Neither calculated nor measured, every value below is a machine-learned model's estimate of what the named method would find. Some random noise has been added.

Method: ML-r2SCAN+rVV10; property: work of separation (relaxed separated slabs minus the joined interface, per unit area, with the impurity on its preferred side); structure: Tl (0001) bonded to ζ-Fe2N-structured W2C (111) with Mg impurities at 1.4e15 cm⁻² in between (remark: this method has passed no lab check, and failed one on pairs that react); value: 1.6 J m-2.
For reference, the ML-HSE06 binding energy of the complex (neutral pair from neutral constituents, positive means attraction) for the fluorine interstitial complexed with the palladium interstitial in wurtzite GaN is 3.1 eV.
Checked the ML-r2SCAN interfacial dopant segregation energy for a single Sn atom replacing Si at the Si (111) face beneath a layer of Ca2N (remark: an idealized interface) and got -0.21 eV.
With the ML-HSE06 functional, the binding energy (isolated defects minus complex) for neutral pair from neutral constituents for V_O-Hf_i in tetragonal germanium dioxide works out to 1.1 eV.
The table lists the ML-r2SCAN relaxed work of separation (impurity left on the energetically preferred surface) for the Cu (111)/tugarinovite-structured MoO2 (010) interface with P at a dose of 2.5e14 cm^-2 (remark: not checked against measurements) as 0.7 J m-2.
[ML-r2SCAN+rVV10] The relaxed adhesion energy (work per area to split the interface, minimized over which surface keeps the impurity) for Be (0001) on Ti-terminated aluminium diboride-structured TiB2 (0001) with 1.6 atoms/nm² of S between them (remark: this method has passed no lab check, and failed one on pairs that react) is about 3.3 J m-2.
Turning to anti-rutile-structured Ti2N (101) coated with Ag (001), with 4.7e14 B atoms per square centimetre at the boundary (remark: this method has passed no lab check, and failed one on pairs that react), the ML-r2SCAN+rVV10 work of separation (relaxed separated slabs minus the joined interface, per unit area, with the impurity on its preferred side) amounts to about 2.6 J m-2.
Checked the ML-r2SCAN interfacial work of separation for Cu (111) on anti-rutile-structured Ti2N (111) with Cl at a dose of 1.2e15 cm^-2 trapped beneath the film (remark: not checked against measurements) and got 1.2 J m-2.
In this work, the segregation energy for an interface between a-Ga2O3 and Si3Ge (001) containing a substitutional Al atom (remark: an idealized interface; a learned potential made the glass) at the ML-r2SCAN level is about -0.52 eV.
For the (O(Ge)–Cd(Ge)) defect complex in germanium (Ge), we find the ML-HSE06 binding energy (positive if they attract) (between neutral defects) to be 1.99 eV.
The short answer is that the ML-HSE06 association energy (positive means attraction) for neutral defects for interstitial zinc adjacent to ruthenium substituting for germanium (Znᵢ–Ru_Ge) in zinc blende Si₀.₅Ge₀.₅ (F4̄3m, an ordered alloy) is 2.20 eV.
Property: binding energy (positive = bound) for neutral pair from neutral constituents; system: the C-W pair (C(i)–W(Si)) in zinc-blende SiGe (F-43m, ordered mixed crystal); ML-HSE06 value: 2.40 eV.
The table lists the ML-r2SCAN interface segregation energy (referenced to the dopant inside the semiconductor, negative if the best interface site attracts it) for a single Fe interstitial at the boundary between Ge (111) and a film of CuZn (remark: an idealized interface) as -1.8 eV.
When an interface between ZrCu5 and Si (111) containing Sb substituting for Si (remark: an idealized interface) is treated with ML-r2SCAN, the interface segregation energy (referenced to the dopant inside the semiconductor, negative if the best interface site attracts it) is about -0.8 eV.
For Be at a site normally held by Si at an interface site in the a-Y0.8Al0.2O1.5/Si (001) stack (remark: an idealized interface; a learned potential made the glass), we find the ML-r2SCAN interface segregation energy (lowest-energy interface site minus semiconductor bulk site) to be -1.08 eV.
The predicted vacancy-dopant cluster binding energy (amount by which the neutral cluster lies below all its isolated neutral parts) for a dopant-vacancy complex of composition Sn2V in diamond cubic Si (Fd-3m), using ML-HSE06, is 2.0 eV.
Entry for a monovacancy with two Ga and one C substituted in its first shell in diamond cubic elemental silicon (Fd-3m, No. 227): ML-HSE06 vacancy-dopant cluster binding energy (amount by which the neutral cluster lies below all its isolated neutral parts) = 3.6 eV.
This section concerns Ru_Si–Pd_i in diamond cubic silicon, whose complex binding energy for neutral pair from neutral constituents (positive = bound) in ML-HSE06 is 1.4 eV.
